tetragonal Mg9SnHg8Te18 in I-4, tetragonal by ML-G0W0 with spin-orbit coupling → estimated band-gap energy 0.88 eV
tetragonal Sr4Rh3O10 in I4/mmm, tetragonal by ML-r2SCAN → formation energy -2.00 eV/atom
monoclinic Ca3Al6Ge2Te2Se12 in P2_1/m, monoclinic, (001) slab by ML-r2SCAN+rVV10 → ionization energy 5.73 eV
Ge0.52Sn0.48Ox glass by ML-r2SCAN+rVV10 (remark: a learned potential made the glass) → formation energy per atom (E_form) -1.67 eV/atom
cubic NbCo4Sb3 in Im-3m, cubic by ML-r2SCAN → formation energy 0.12 eV/atom
InAlAs (25% In)/GaPSb (6.25% Sb) heterostructure, pseudomorphic on InP(001) by ML-HSE06 + SOC (remark: this method failed a lab check) → CBO (GaP0.9375Sb0.0625 relative to In0.25Al0.75As) -0.44 eV
orthorhombic Sc4Co3Rh in Pmmm, orthorhombic by ML-r2SCAN → modulus of rigidity 67 GPa
cubic Zr6Rh7Al16 in Fm-3m, cubic, neutral aluminum vacancy, Al-rich conditions by ML-r2SCAN → ΔEf 2.56 eV
Te0.77Ge0.12Ga0.11 glass by ML-r2SCAN+D3 (remark: a learned potential made the glass) → formation energy per atom (ΔEf) -0.01 eV/atom
orthorhombic In3AlN4 in Pmn2_1, orthorhombic, (110) slab by an ML model of the study of adsorption in HSE06+D4 (starting from r2SCAN's structures) → adsorption energy of oxygen from HSE06 with the D4 dispersion correction 1.94 eV
orthorhombic BaCa6Bi2SiO6 in Cmcm, orthorhombic, (111) slab by ML-r2SCAN → ionization energy 3.14 eV
monoclinic Am2O2N in C2/m, monoclinic by ML-r2SCAN → Drude plasma energy ħΩ_p 1.08 eV
amorphous Al64Hf21N15 oxide by ML-r2SCAN+rVV10 (remark: a learned potential made the glass) → density ρ 5.09 g/cc
Ta2Se/monolayer HfS2 contact by ML-r2SCAN+rVV10 with HSE06 band edges (remark: this method failed a lab check) → Schottky barrier to the conduction band 0.23 eV
monoclinic TiPd6Cu2 in C2/m, monoclinic by ML-r2SCAN → formation energy -0.33 eV/atom
Sr5CdIr4O18 in C2 by ML-r2SCAN (remark: without LO-TO splitting) → ω_max(Γ) 778 1/cm
orthorhombic BaRuAl4 in Pmma, orthorhombic, (001) slab by ML-r2SCAN → surface energy per unit area 0.60 J/m²
amorphous Hf55Sr39Mg6 oxide by ML-r2SCAN (remark: a learned potential made the glass) → dielectric constant κ (static) 15.4
VH2 on AlGaN2(000-1) by ML-r2SCAN with HSE06 band edges (remark: this method failed a lab check) → Schottky barrier to the conduction band 1.71 eV
monoclinic LaBiO2S in P2_1/m, monoclinic by ML-HSE06 → total (electronic + ionic) dielectric constant 27.4
amorphous Ga11Se44S45 by ML-r2SCAN+rVV10 (remark: a learned potential made the glass) → density ρ 3.37 g/cc
hexagonal Zr in P6_3/mmc, hexagonal, zinc dissolved at low concentration by ML-r2SCAN → heat of solution ΔH_sol from the pure element -0.14 eV
Zn3Mo3Al2 in Ia-3d by ML-r2SCAN, quasi-harmonic to first order → mean linear thermal expansion coefficient at 300 K from r2SCAN 9.2 ppm/K
ScTaNb4 in P-1 by ML-r2SCAN → estimated band-gap energy 0.00 eV
tetragonal Pd2CuIn3 in P4/mmm, tetragonal, (100) slab by ML-RPBE → work function φ 4.12 eV
Zn0.7Ge0.15Zr0.15O1.3 glass by ML-r2SCAN+rVV10 (remark: a learned potential made the glass) → Young's modulus of elasticity 95 GPa
Al0.89Ti0.06Hf0.05Ox glass by ML-r2SCAN with HSE06's shift (remark: a learned potential made the glass; this method failed a lab check) → estimated E_Tauc 4.40 eV
monoclinic La2Te4O11 in C2/c, monoclinic by ML-r2SCANh → clamped-ion dielectric permittivity ε(∞) 4.03
InGaAs (81.25% In)/In0.3125Al0.6875As0.3125P0.6875 heterostructure, pseudomorphic on In0.25Al0.75P(001) by ML-HSE06 + SOC (remark: this method failed a lab check) → VBO (In0.8125Ga0.1875As relative to In0.3125Al0.6875As0.3125P0.6875) 0.95 eV
trigonal MgPtF6 in P-31c, trigonal, for T = 300 K by ML-r2SCAN → lattice thermal conductivity without isotope scattering 7.5 W/m·K
RhTe2/monolayer WSSe (S side down) contact by ML-r2SCAN+rVV10 → rigid work of separation 0.31 J/m²
rhombohedral MnIn2CoS4 in R3c, rhombohedral, for T = 300 K by ML-r2SCAN → lattice thermal conductivity without isotope scattering 1.12 W/m·K